* Ra35S (Pm): ML-r2SCAN estimated energy gap 0.00 eV
* Cu6Se3S (Cmm2): ML-HSE06 estimated energy gap 0.00 eV
* amorphous Mo58Zr42 oxynitride with 7% N: ML-r2SCAN (remark: a learned potential made the glass) static dielectric constant ε0 17.3
* La2Au5Sn3 (C2/c), (110)-oriented surface: ML-r2SCAN specific surface energy 0.81 J m-2
* GeSi7N8 (R3m): ML-r2SCAN optical dielectric constant calculated with r2SCAN 4.99
* ZrBi contact on SiGe(100): ML-r2SCAN with HSE06 band edges (remark: this method failed a lab check) n-type Schottky barrier 0.44 eV
* Cs4SnTe2Se2 (Pnma): ML-r2SCAN+rVV10 hole mass 2.39 m_e
* C22H28Cl6O2Ta2 (P-1): ML-HSE06 estimated energy gap 3.63 eV
* LaZn4 on Si(001): ML-r2SCAN with HSE06 band edges (remark: this method failed a lab check) n-type Schottky barrier 0.28 eV
* Mg2AuGaSe4 (I-42m): ML-r2SCAN isotopically pure average lattice thermal conductivity at 300 K (r2SCAN, BTE) 0.87 W/m·K
* amorphous Te16Ge3Se81: ML-r2SCAN with HSE06's shift (remark: a learned potential made the glass; this method failed a lab check) estimated optical band gap (Tauc) 1.17 eV
* amorphous Y58B42 oxide: ML-r2SCAN+rVV10 (remark: a learned potential made the glass) elastic modulus 97 GPa